At the ML-r²SCAN and HSE06 level, Rb₂Cu₃ZrF₁₂ (R3̄m) shows a static dielectric constant ε0 of 9.5.
According to ML-r2SCAN, Li7HgP7Se14S (Cc) has a static dielectric constant ε0 of 11.2.
At the ML-r2SCAN level, Cs₂CrIn₄Mo₆O₂₈ (P1̄) shows a static dielectric constant ε0 of 7.3.
At the ML-r2SCAN level, SrAlZrO₄(OH) (P2₁2₁2₁) shows a static dielectric constant ε0 of 14.9.
At the ML-HSE06 level, InZr₂SiN₅ (Pnma) shows a static dielectric constant ε0 of 28.5.
According to ML-r2SCAN, ZnBe₂Se₃ (Cc) has a static dielectric constant ε0 of 8.4.
At the ML-r²SCAN+U and HSE06 level, KFeAsF6 (C2) shows a static dielectric constant ε0 of 7.5.
At the ML-r²SCAN and r²SCAN+rVV10 level, PbIn₂S₄ (Cmcm) shows a static dielectric constant ε0 of 55.6.
According to ML-HSE06, CsZn₄(BO₃)₃ (P2/c) has a static dielectric constant ε0 of 7.1.
According to ML-r²SCAN and r²SCAN+rVV10, C11H18O4 (P21) has a static dielectric constant ε0 of 3.62.
According to ML-r²SCAN and r²SCAN+rVV10, BaSrTe₂ (R3̄m) has a static dielectric constant ε0 of 10.8.
At the ML-HSE06 level, ReH7C2O5 (P-1) shows a static dielectric constant ε0 of 4.36.
According to ML-r²SCAN and r²SCAN+rVV10, BaIn₄Te₇ (Pmn2₁) has a static dielectric constant ε0 of 13.9.
According to ML-r²SCAN and HSE06, Sr3Cu3(AsO4)4 (P21/c) has a static dielectric constant ε0 of 9.1.
According to ML-r²SCAN and HSE06, Nd₄MnOS₆ (P6₃mc) has a static dielectric constant ε0 of 21.7.
According to ML-r²SCAN+U+rVV10 and HSE06, NH₄CrO(AsO₄)·H₂O (P2₁) has a static dielectric constant ε0 of 6.15.